Machine-learning estimates, not calculations

1. P6/mmm YCu5(10-10) on R-3m Sb2Te2Se(0001): ML-estimated r²SCAN+rVV10 (remark: this method failed a lab check: work of separation) work of separation 1.72 J/m²
2. rhombohedral Sb(0001)/orthorhombic LaInO3(110) interface: ML-estimated r²SCAN+rVV10 (remark: this method failed a lab check: work of separation) work of separation 0.43 J/m²